Approximate values from a learned model for real and hypothetical materials (not simulated directly):

* Ta4Ni2Pt3 (space group Cmmm): ML-DFT (r2SCAN) single-crystal elastic constant C13 190 GPa
* CuPrGe2 (space group #63): ML-DFT (r2SCAN) Young's modulus E 119 GPa
* K2NaTi2Cu3As6Se2 (space group Ima2): ML-r²SCAN+SOC electronic band gap at the r2SCAN+SOC level 0.30 eV
* SnSr2O4 (space group #64), Li-on-Sr substitution (Li_Sr): ML-DD-RSH-CAM (remark: further charges may be stable) (0/1-) defect level below the bottom of the conduction band 4.02 eV
* amorphous Al20.8La10.4Ti7.3O61.5: ML-r²SCAN+rVV10 (remark: a learned potential made the glass) cation coordination number (mean) 5.40
* SnIn2MgAs4 (space group #121): ML-r²SCAN+rVV10 shifted to the HSE06 gap predicted onset energy in excess of the band gap Eg 0.047 eV
* CuGePSe (space group Pca21): ML-rev-vdW-DF2 predicted min. direct gap 0.32 eV
* Cu2PF (space group #63): ML-r²SCAN+rVV10 cohesive energy Ec 3.91 eV atom⁻¹
* orthorhombic antiperovskite Ca3SiO (space group #62), La-on-Ca substitution (La_Ca), at the allowed chemical potentials that minimize its formation energy: ML-r²SCAN with HSE06 band edges (remark: further charges may be stable) E_f(q = 0, EF = E_VBM) 0.71 eV
* Cr8TiGe3O20 (space group #76): ML-hybrid DFT (HSE06) electronic dipole polarizability 42.4 Å³ per formula unit
* BiNaF4 (space group #88): ML-r²SCAN shifted to the HSE06 gap+SOC refractive index at 589 nm (E ⊥ c) 1.71
* Cd0.5Mg0.5S0.9375Te0.0625/InP heterostructure, (001) orientation, at the in-plane lattice constant of InP: ML-HSE06+SOC predicted bandgap of the second layer 1.40 eV